{"formula": "interface between Pd(001) and BeO(112̄0) (wurtzite structure)", "xc": "ML-r2SCAN+rVV10", "remark": "this method failed a lab check", "work of separation [J/m²]": 0.91}
{"formula": "interface between Nb(110) and Si-terminated Mo₃Si(110) (A15 structure)", "xc": "ML-r2SCAN+rVV10", "remark": "this method failed a lab check", "work of separation [J/m²]": 4.31}
{"formula": "interface between Zn(0001) and NaTaO₃(010) (orthorhombic perovskite structure)", "xc": "ML-r2SCAN+rVV10", "remark": "this method failed a lab check", "work of separation [J/m²]": 0.52}
{"formula": "interface between Ir(111) and LiF(001) (rock salt structure)", "xc": "ML-r2SCAN+rVV10", "remark": "this method failed a lab check", "work of separation [J/m²]": 0.42}
{"formula": "interface between W(110) and GaN(112̄0) (wurtzite structure)", "xc": "ML-r2SCAN+rVV10", "remark": "this method failed a lab check", "work of separation [J/m²]": 2.91}
{"formula": "interface between Ba(110) and TiO2-terminated SrTiO₃(001) (cubic perovskite structure)", "xc": "ML-r2SCAN+rVV10", "remark": "this method failed a lab check", "work of separation [J/m²]": 2.07}
{"formula": "interface between NiAl(110) and Al-terminated V₂AlC(0001) (211 MAX structure)", "xc": "ML-r2SCAN+rVV10", "remark": "this method failed a lab check", "work of separation [J/m²]": 3.08}
{"formula": "interface between Au(001) and Ta₂C(011̄1) (anti-CdI2 structure)", "xc": "ML-r2SCAN+rVV10", "remark": "this method failed a lab check", "work of separation [J/m²]": 3.22}